Surrogate-model predictions (not calculations).

[ML-r²SCAN] ScPd2Ge [Fm-3m], Ge_Sc + Sc_Ge antisite pair, charge: 0: energy to exchange two nearby atoms = 1.23 eV